Estimates for ideal, clean interfaces

- RhTe(101̄0) [P6₃/mmc] on a MnPd(101) [P4/mmm] substrate: ML-r2SCAN+rVV10 work of interfacial separation 2.07 J/m²
- Zr(0001) on In2O3(11−20) (corundum structure): ML-r2SCAN+rVV10 (remark: this method failed a lab check: a work of adhesion's change between two substrates) work of separation (WoS) 5.1 J/m²
- ScNi₂(100) [Fd3̄m] on a HfZrO₄(001) [P2₁] [ferroelectric hafnia (100)] substrate: ML-r2SCAN+rVV10 (remark: this method failed a lab check: work of separation) work of interfacial separation 2.51 J/m²
- W(110) [Im3̄m] on an Os(0001) [P6₃/mmc] substrate: ML-r2SCAN+rVV10 work of interfacial separation 6.34 J/m²
- Al₂Ge₂O₇(111̄) [C2/c] on an InBO₃(101̄4) [R3̄c] substrate: ML-r2SCAN+rVV10 work of interfacial separation 0.73 J/m²
- NbB(111) [Cmcm] on an In₂Si₂O₇(010) [C2/m] substrate: ML-r2SCAN+rVV10 (remark: this method failed a lab check: work of separation) work of interfacial separation 2.45 J/m²
- Pnma Rb2ZnCl4(010) on R-3m RbTbS2(10-14): ML-r2SCAN+rVV10 work of interfacial separation 0.34 J/m²
- Ga₂Te₅(100) [I4/m] on a Ba₂NF(011̄2) [R3̄m] substrate: ML-r2SCAN+rVV10 work of interfacial separation 0.59 J/m²
- Cmcm ZrSi2(010) on Pm-3m TmAu(111): ML-r2SCAN+rVV10 work of interfacial separation 2.89 J/m²
- Pd(001) on Al-ended AlB2(0001) (aluminium diboride structure): ML-r2SCAN+rVV10 (remark: this method has passed no lab check, and failed one on pairs that react) work of separation (WoS) 5.36 J/m²
- Cu₂SnTe₃(010) [Imm2] on a Ni₃Si(111) [Pm3̄m] substrate: ML-r2SCAN+rVV10 work of interfacial separation 1.67 J/m²
- P63/mmc Co(10-10) on I4/mmm In(101): ML-r2SCAN+rVV10 work of interfacial separation 2.52 J/m²